Neural-network predictions for possibly hypothetical materials:

Calculations on CaCr30TcO40S8 (space group P1, #1) with ML-r2SCAN+rVV10 yield a maximum atomic magnetic moment μ_max of 2.60 μB.